Estimated by a model fitted to DFT

Formula, Space group, System, Theory, Remark, Result
SnO2, P42/mnm, "Cu migration by the interstitial mechanism, rutile, charge +3", ML-predicted r2SCAN, -, kinetic barrier to long-range diffusion 0.52 eV
bixbyite In2O3, Ia-3, N at a site normally held by O and interstitial K on neighbouring sites, estimated HSE06, shallow levels aren't counted, thermodynamic charge transition level (+4/+3) from the valence band 0.77 eV
CdTe, F-43m, "Ge_Cd with a neighbouring V_Cd carrying total charge 0, zinc-blende", ML-r2SCAN, -, migration barrier 1.81 eV
β-Si3N4, P63/m, Sn on Si's site next to Ti on Si's site, ML-predicted HSE06, shallow levels aren't counted, energy of the -2/-3 transition below the conduction band bottom 1.15 eV
α-quartz SiO2, P3221, Re-on-Si substitution next to substitutional B on the Si site, ML-HSE06, -, binding energy (positive if they attract) (Fermi level at the conduction band's bottom) -0.45 eV
monoclinic HfO2, P21/c, Zr replacing a Hf atom beside Si at an O site, surrogate HSE06, -, binding energy for E_F pinned at the conduction band's bottom 0.08 eV
4H-SiC, -, Cl_C-Ga_C pair, ML-predicted HSE06, -, binding energy associated with Cl_C(-1) + Ga_C(-1) → Cl_C–Ga_C(-2) 0.1 eV
ZB GaAs, -, Se on As's site next to interstitial F, ML-estimated HSE06, -, binding energy for E_F pinned at the valence band's top 0.02 eV
InGaZnO4, P2/m, "Y on In's site next to Zn on Ga's site, an ordered alloy", surrogate HSE06, shallow levels aren't counted, ε(+1/0) referenced to the valence band edge 0.11 eV
zinc-blende SiGe, F-43m, "chromium atom at an interstitial site beside substitutional phosphorus on the germanium sublattice, an ordered alloy", surrogate HSE06, -, binding energy associated with P_Ge(+1) + Cr_i(0) → P_Ge–Cr_i(+1) 0.26 eV
fluorite CaF2, -, Lu_Ca-Sb_Ca complex, ML-estimated HSE06, shallow levels aren't counted, E(+2/0) − E_VBM 6.07 eV
rock-salt MgO, -, chlorine on the oxygen site next to sodium substituting for magnesium, surrogate HSE06, -, pair binding energy at total charge 0 0.65 eV
silicon, -, complex of one Si atom in an interstitial position and an interstitial Cu atom at nearest-neighbour separation, surrogate HSE06, shallow levels aren't counted, 0/-1 charge-state transition energy above the VBM 0.95 eV
rhombohedral LaAlO3, -, V_O defect immediately neighbouring Na at a site normally held by La, estimated HSE06, shallow levels aren't counted, 0/-1 charge-state transition energy above the VBM 3.95 eV
rutile GeO2, -, Pd_int [+2], ML-predicted r2SCAN, -, rate-limiting migration barrier 1.01 eV
wurtzite AlN, -, Fe atom occupying an Al site paired with interstitial Fe, surrogate HSE06, -, binding energy with pair and constituents neutral 1.48 eV
cubic AlAs, -, nearest-neighbour configuration of one Ga atom in place of a host Al atom and the As vacancy, ML-predicted HSE06, shallow levels aren't counted, E_C − ε(0/-1) 0.74 eV
monoclinic ZrO2, -, nearest-neighbor pair of interstitial Cl and substitutional La on the Zr sublattice, surrogate HSE06, shallow levels aren't counted, transition level for +1/0 relative to the VBM 0.95 eV
tetragonal SrTiO3, -, complex of hafnium replacing a strontium atom and tin replacing a strontium atom, ML-HSE06, shallow levels aren't counted, transition level above valence band (+1/0) 3.35 eV
bulk 2H-MoS2, -, nearest-neighbor pair of an Y atom occupying a Mo site and Ta substituting for Mo, ML-predicted HSE06, -, fixed-charge binding energy for Ta_Mo(-1) + Y_Mo(-2) → Ta_Mo–Y_Mo(-3) -0.87 eV
cubic Y2O3, -, nearest-neighbour pair of Ti at a site normally held by Y and one Zn atom in place of a host Y atom, surrogate HSE06, -, neutral complex dissociation energy 3.34 eV
bulk hexagonal BN, -, Ti on the B site paired with interstitial Be, estimated HSE06, -, charge-conserving binding energy for Ti_B(0) + Be_i(+2) → Ti_B–Be_i(+2) 1.16 eV
bixbyite Sc2O3, -, Se at a site normally held by O immediately neighbouring a vacancy left by a missing Sc atom, estimated HSE06, -, charge-neutral pair binding energy 4.34 eV
Ga2O3, C2/m, "vacancy-assisted K on Ga sites (with V_Ga) [-5], β-phase", estimated r2SCAN, -, diffusion barrier 2.24 eV
2H-WS2, -, Al substituting for W directly beside Ti on the W sublattice, ML-HSE06, -, energy released by the reaction Al_W(-1) + Ti_W(0) → Al_W–Ti_W(-1) 0.14 eV
TiC, Fm-3m, "Li migration by the vacancy mechanism, rock-salt, on Ti's site, paired with a vacancy of Ti", ML-r2SCAN, -, hopping barrier for long-range diffusion 4.77 eV
α-SnO, P4/nmm, As on the Sn site next to a vacancy on the O site, estimated HSE06, -, Fermi-level-dependent binding energy at the conduction band's bottom 0.46 eV